Rough figures, taken from calculations and perturbed at random.

Note that the approximate HSE06 binding energy (positive if bound) for Fermi level at the conduction band minimum for a B–Cl defect pair (BSi–ClC) in 4H-silicon carbide (P63mc, hexagonal) is about 1.21 eV.
What does approximate HSE06 give for the binding energy (positive if bound) for neutral pair from neutral constituents of a Ga–Mg defect pair (GaTi–MgTi) in rutile (titania) (remark: sensitive to the host's soft mode; Ga_Ti–Mg_Ti(0) may not be converged)? 0.0 eV.
Note that the approximate HSE06 (-/3-) transition level below the conduction band for a N–W defect pair (NO–WHf) in ordered Hf0.5Zr0.5O2 (Pc, monoclinic, an ordered alloy) (remark: a level of N_O–W_Hf may be missing) is 1.09 eV.
We consider MoSe2 on SnS2, for which the approximate r²SCAN+rVV10 with HSE06 band edges conduction band offset E_c(MoSe2) − E_c(SnS2) is about 0.96 eV.
Result for a N–O defect pair (NC–OC) in 3C-silicon carbide, approximate HSE06 level, binding energy (positive if bound) for neutral pair from neutral constituents: 0.1 eV.
Turning to a C–C defect pair (CO–CO) in o-hafnia (Pca21, orthorhombic) (remark: the host may rearrange around C_O–C_O(+8); C_O–C_O(+8) may not be converged; a level of C_O–C_O may be missing), the approximate HSE06 metastable (8+/7+) transition level below the conduction band amounts to 3.6 eV.
The table lists the approximate r²SCAN (Ansatz, on a learned potential's structure, mesh ang: 24) GB segregation energy E_seg per defect for a Σ9(221) grain boundary in Ir with its roomy atom taken out as -1.6 eV.
